Machine-learning estimates, not calculations

SiC [F-43m], Mn_Si–V_Si complex in charge state 0, 3C by ML-predicted HSE06 → migration energy 5.16 eV